A fitted model's guesses (not simulated directly)

compound & symmetry & system & functional & remark & result \\
\hline
orthorhombic V6Mo5Co(001) & Immm & - & ML-r²SCAN & - & work function 4.63 eV \\
amorphous Zn49Al41Ga10 oxide & - & - & ML-r2SCAN+rVV10 & a learned potential made the glass & formation energy -2.35 eV/atom \\
cubic iridium & Fm-3m & dilute Zn dopant & ML-r²SCAN & - & heat of solution from its element -0.20 eV \\
spinel magnesium scandium sulfide (100)/tetragonal AlInP2(100) [zincblende (110)] & - & - & ML-r2SCAN+rVV10 & this method failed a lab check & work of separation 1.24 J/m² \\
AlAs0.25Sb0.75/InAs0.875Sb0.125 on In0.0625Al0.9375Sb(001) & - & - & ML-HSE06 with spin–orbit coupling & this method failed a lab check & hole barrier from the first layer into the second 0.00 eV \\
cubic LiHfPdIn & F-43m & temperature: 300 & ML-r²SCAN & - & mean lattice thermal conductivity with one isotope of each element at 300 K by the Boltzmann equation in r2SCAN 10.5 W/(m K) \\
Nd2Hf2InTe5 & Pmm2 & (010) surface & an ML model of the study of adsorption in HSE06+D4 (starting from r2SCAN's structures) & - & adsorption energy of CO by HSE06+D4 -1.28 eV \\
CdTe/Cd0.75Mg0.25Te on MgTe(001) & - & - & ML-HSE06 with spin–orbit coupling & this method failed a lab check & hole barrier from the first layer into the second 0.17 eV \\